| formula | space group | method | product of resistivity and electron mean free path along the most favourable axis [×10⁻¹⁶ Ω m²] |
|---|---|---|---|
| Ca2Pd8Zr | #12 | ML-DFT (r2SCAN) | 19.1 |
| CaN3Sb2 | #71 | ML-DFT (r2SCAN) | 13.2 |
| Ti6SiAs2 | #189 | ML-DFT (r2SCAN) | 30.7 |
| LaMg4Sc2 | #65 | ML-DFT (r2SCAN) | 14.4 |
| CaScRh2Zn2 | #164 | ML-DFT (r2SCAN) | 14.6 |
| Ca6La4Ga15Ge5Te20 | P2/m | ML-DFT (r2SCAN) | 53.4 |
| CaLaPt2Zn2 | P-3m1 | ML-DFT (r2SCAN) | 12.4 |
| Sr2PdAl3 | #69 | ML-DFT (r2SCAN) | 13.2 |
| Ti8MgZn2 | #12 | ML-DFT (r2SCAN) | 28.3 |
| La6Ir2NS3 | #12 | ML-r²SCAN+rVV10 | 26.4 |
| BaLaMg10 | #47 | ML-DFT (r2SCAN) | 15.4 |
| PdSn2SeS3 | #166 | ML-r²SCAN+rVV10 | 39.6 |
| CaScNi2Si4 | #38 | ML-DFT (r2SCAN) | 11.0 |
| Ni6PtPd5 | #10 | ML-DFT (r2SCAN) | 7.5 |
| BiSnTe | #129 | ML-r²SCAN+rVV10 | 13.6 |
| AuIr5 | #65 | ML-DFT (r2SCAN) | 5.58 |